Machine-learning estimates, not calculations

{"compound": "Mo3Ge(100)/Sm2O2S(0001) interface", "method": "surrogate r2SCAN+rVV10", "remark": "this method failed a lab check: work of separation", "interfacial work of separation [J/m^2]": 1.79}
{"compound": "Ti2O(10-10)/Ni3S2(10-11) interface", "method": "surrogate r2SCAN+rVV10", "interfacial work of separation [J/m^2]": 4.03}
{"compound": "Ti(10-10)/BaAg2(011) interface", "method": "surrogate r2SCAN+rVV10", "interfacial work of separation [J/m^2]": 2.06}
{"compound": "Si(110)/Gd3NbO7(100) interface", "method": "surrogate r2SCAN+rVV10", "interfacial work of separation [J/m^2]": 1.51}
{"compound": "Ag2F(01-11)/YGe3(010) interface", "method": "surrogate r2SCAN+rVV10", "interfacial work of separation [J/m^2]": 2.85}
{"compound": "LaCuO3(11-20)/YF3(010) interface", "method": "surrogate r2SCAN+rVV10", "remark": "this method failed a lab check: work of separation", "interfacial work of separation [J/m^2]": 0.92}
{"compound": "Ta5Ge3(101)/Nb(110) interface", "method": "surrogate r2SCAN+rVV10", "interfacial work of separation [J/m^2]": 3.99}
{"compound": "LaMg(100)/Cr5B3(112) interface", "method": "surrogate r2SCAN+rVV10", "interfacial work of separation [J/m^2]": 3.05}